Estimates for ideal, clean interfaces

CsPbBr3 (010) (Pnma) covered by MoN (10-10) (P63mc) by surrogate r2SCAN+rVV10 (remark: this method failed a lab check: work of separation) => work of separation per unit area 1.15 J/m^2
La (100) (Fm-3m) covered by Ir (110) (Fm-3m) by surrogate r2SCAN+rVV10 => work of separation per unit area 4.54 J/m^2
F-43m ZnS(110) on I41/a SrZnF4(001) by surrogate r2SCAN+rVV10 => work of separation per unit area 0.64 J/m^2
MnPt (101) (P4/mmm) covered by Cu3Sn (100) (Pmmn) by surrogate r2SCAN+rVV10 => work of separation per unit area 3.03 J/m^2